Predictions of a model fitted to DFT for possibly hypothetical materials.

## Ga (010)–Al2O3 (01−12) (corundum type) interface
ML-r2SCAN+rVV10 with HSE06 band edges results
n-type Schottky barrier height: 3.86 eV

## Au (Fm-3m, no. 225), single germanium impurity atom
ML-DFT-r2SCAN results
solution enthalpy referenced to the pure solute element: 0.65 eV